Compound	Space group	System	Functional	Remark	Result
GaAs0.75P0.25/Hg0.0625Mg0.9375S on AlP(001)	-	-	ML-HSE06 + spin-orbit coupling	this method failed a lab check	conduction band discontinuity ΔEc (positive if higher in Hg0.0625Mg0.9375S) -0.19 eV
trigonal La12Ru3Te10Zn	P-3m1, trigonal	-	ML-r2SCAN	-	mean linear CTE at 300 K 11.3 ×10⁻⁶ K⁻¹
hexagonal MgS(11-20) covered by tetragonal ZnSiAs2(100)	-	-	ML-r2SCAN+rVV10 with HSE06 band edges	-	valence band discontinuity ΔEv (positive if higher in ZnSiAs2) 2.20 eV
rhombohedral C2MgNb	R-3m, rhombohedral	-	ML-r2SCAN, from the Fermi surface	-	direction-averaged plasma frequency 5.35 eV
LaZn contact to β-Ga2O3(100)	-	-	ML-r2SCAN with HSE06 band edges	this method failed a lab check	n-SBH 0.04 eV
InMg2	Fd-3m	Mg and In on each other's sites, charge: 0	ML-r2SCAN	-	E_f (close antisite pair) 0.67 eV
Rh	Fm-3m	dilute Si solute	ML-r2SCAN	-	E_sol relative to the pure solute element -1.57 eV
crystalline Ir3Pt deposited on a-HfSiO4, interfacial oxygen 2 nm⁻²	-	-	ML-r2SCAN	a learned potential made the glass	unrelaxed work of separation 0.93 J/m2
orthorhombic CoCs4O6Ti	Amm2, orthorhombic	-	ML-r2SCAN+U	without LO-TO splitting	highest optical phonon frequency at Γ 794 cm^-1
Ca2AgBiO4	Fmm2	Ca on Bi's site	ML-DD-RSH-CAM	further charges may be stable	(−/0) level relative to the valence band maximum 0.42 eV
monoclinic CrO6PdSr2	C2/m, monoclinic	(3 1 -1) slab, from the bulk band edges	ML-HSE06	-	IP 6.64 eV
cubic ZrO2(110) covered by rock-salt LiF(100), fit 2	-	-	ML-r2SCAN+rVV10 with HSE06 band edges	-	valence band discontinuity ΔEv (positive if higher in LiF) -3.39 eV
CH5BN2S	P1	at 300 K	ML-r2SCAN	-	lattice thermal conductivity κ_pure of isotopically pure material 2.86 W/(m K)
amorphous SiO2/HfO2 with an oxide layer of 75% Tc and 25% Po	-	-	ML-r2SCAN	a learned potential made the glass; this method failed a lab check; the HfO2 is largely crystalline	threshold voltage shift -0.423 V
rhombohedral LaSb2Y	R-3m, rhombohedral	-	ML-r2SCAN+rVV10	-	formation energy per atom -1.44 eV atom⁻¹
LaY5N6	C2/m	-	ML-r2SCAN	-	electron effective mass m* 0.232 m_0